Machine-learning estimates, not calculations

Crystal & Space group & System & Method & Remark & Thermodynamic charge transition level (+1/0) from the valence band [eV] \\
\hline
monoclinic HfO2 & P21/c & complex of nitrogen replacing an oxygen atom and a vacancy on the oxygen site & ML-predicted HSE06 & shallow levels aren't counted & 4.04 \\